# Machine-learning estimates for known or invented materials (not calculations)

ML-r²SCAN+rVV10 run on Fm-3m Pt(111) on Cmm2 V2MoO8(100) (remark: this method failed a lab check) finished: work of separation per unit area = 1.27 J/m^2
ML-r²SCAN with HSE06's shift run on amorphous Si43Ta37Ti20 oxide (remark: a learned potential made the glass; this method failed a lab check) finished: predicted optical band gap Eg from the Tauc plot = 4.62 eV
ML-r²SCAN with HSE06 band edges run on V2O5 (Cc), Te on O's site (remark: further charges may be stable) finished: transition level ε(+/0) measured from the VBM = 2.59 eV
ML-r²SCAN with HSE06 band edges run on In2RbAsS2 (I-4m2), Si incorporated on the In sublattice (Si_In) (remark: further charges may be stable) finished: transition level ε(+/0) measured from the VBM = 1.51 eV
ML-HSE run on ordered GaAs0.875P0.125 (F-43m), S incorporated on the P sublattice (S_P) (remark: further charges may be stable) finished: transition level ε(+/0) measured from the VBM = 1.48 eV
ML-r²SCAN+rVV10 run on C4H10N2O2 (Pnma) finished: hole effective mass mh* = 4.5 mₑ
ML-r²SCAN run on BaSr7La7Bi (P-6m2) finished: enthalpy of formation = -0.10 eV/atom
ML-HSE run on LiNi2IrO6 (R3) finished: predicted energy band gap = 0.33 eV
ML-r²SCAN run on Pd12Au3Si (P4/mmm) finished: plasma frequency = 4.50 eV
ML-r²SCAN run on In2MnMg4Se8 (Imm2), for T = 300 K finished: monoisotopic lattice thermal conductivity = 6.7 W/(m·K)
ML-r²SCAN run on Pt2Ni24Ga3Hf9Gd2(01-13) surface (P3m1) finished: E_surf = 2.10 J/m^2
ML-r²SCAN and r²SCAN+rVV10 run on MnP2S6 (C2) finished: electronic contribution to the dielectric constant = 9.7